Task: estimate the ML-r²SCAN result for the Ba3Y–Al2O3 interface (remark: a learned potential made the glass).
Answer: work of separation W_sep without relaxation 2.7 J/m^2

Q: What does ML-r²SCAN give for the crystalline Mo3PtN4–ZrO2 interface (remark: a learned potential made the glass)?
A: The work of separation W_sep without relaxation is 2.3 J/m^2.

Task: estimate the ML-r²SCAN result for the crystalline Mo3VC4–ZrO2 interface (remark: a learned potential made the glass).
Answer: work of separation W_sep without relaxation 1.4 J/m^2

Task: estimate the ML-r²SCAN result for the LuTa–ZrO2 interface, interfacial oxygen 4.5 nm⁻² (remark: a learned potential made the glass).
Answer: work of separation W_sep without relaxation 4.4 J/m^2